1. (010) Bi4Ge3O12 surface [Pc], from the bulk band edges: ML-HSE06 E_vac − E_VBM 7.61 eV
2. CoIrVZn [P-3]: ML-r2SCAN formation energy from the elements -0.32 eV per atom
3. (102) As3Ca4La2O2 surface [I4/mmm]: ML-RPBE DFT-RPBE adsorption energy E_ads of Cl -3.00 eV
4. a-Ti0.78Si0.22O2: ML-r2SCAN (remark: a learned potential made the glass) estimated electronic band gap taking tail states into account 2.86 eV
5. Na5Se5U [C2/m]: ML-HSE06 estimated Eg 2.09 eV
6. Cu8SiTe6 [Pmn21]: ML-r2SCAN estimated Eg 0.41 eV
7. As4Cu2O16Zn3 [P1]: ML-r2SCAN static k value 9.7
8. Al, dilute-limit Ag incorporation: ML-r2SCAN ΔH_sol (elemental solute reference) 0.21 eV
9. La2SbTe [P4/mmm]: ML-r2SCAN+rVV10 shear modulus G 32.3 GPa
10. (11-20) NbV2 surface [P6/mmm]: ML-r2SCAN γ_surf 2.52 J/m^2
11. I5Si2Sm3Te6 [C2/m], neutral missing Te atom, Te-rich: ML-r2SCAN defect formation enthalpy ΔHf 1.25 eV
12. Ca2P2SeZn2 [R-3m], neutral missing Se atom, Se-rich: ML-r2SCAN defect formation enthalpy ΔHf 5.11 eV
13. AuCuIn2Te4 [P-6c2]: ML-HSE06 estimated Eg 0.18 eV
14. Ag2CdPuTe3S [Cm]: ML-QSGW estimated Eg 0.87 eV
15. AgIn2Mg [P4/mbm]: ML-r2SCAN ωp 7.74 eV
16. CoCu2F6 [C2/m]: ML-r2SCAN+U effective hole mass 11.1 m0